Learned estimates of DFT results

Ga<sub>0.4375</sub>In<sub>0.5625</sub>P/indium phosphide interface, coherently strained to (001)-oriented GaAs; ML-HSE06 with spin–orbit coupling (remark: this method failed a lab check); electron barrier from the first layer into the second -0.27 eV
Ca<sub>0.5</sub>Sr<sub>0.5</sub>SnO<sub>3</sub>/LaLu<sub>0.75</sub>Sc<sub>0.25</sub>O<sub>3</sub> interface, coherently strained to (001)-oriented BaTiO<sub>3</sub>; an ML model of a dielectric-dependent hybrid with spin–orbit coupling (remark: this method failed a lab check); hole barrier from the first layer into the second -1.26 eV
Cmcm YSi(010) on Fm-3m K2S(111); ML-r²SCAN+rVV10 (remark: this method failed a lab check); work of separation 0.44 J/m²
hexagonal YMg<sub>2</sub>Au<sub>3</sub> (P6/mmm), (21-31) facet; ML-r2SCAN meta-GGA; surface energy 1.05 J/m²
rhombohedral Tb<sub>2</sub>IrSe (R-3m); ML-r²SCAN+rVV10; plasma frequency 4.06 eV
orthorhombic Cs<sub>4</sub>GaAlBi<sub>4</sub> (Pnma), substitutional O impurity at the Cs site, defect formation energy minimized over growth conditions; ML-r²SCAN with HSE06 band edges (remark: further charges may be stable); formation energy with Fermi level in mid gap 2.20 eV
orthorhombic BeMgS<sub>2</sub> (Pmn2<sub>1</sub>), S interstitial; ML-r²SCAN with HSE06 band edges (remark: further charges may be stable); transition level above valence band (+1/0) 0.67 eV
P63/mmc BN(0001) on R-3m AgScO2(0001); ML-r²SCAN+rVV10 (remark: this method failed a lab check); work of separation 0.61 J/m²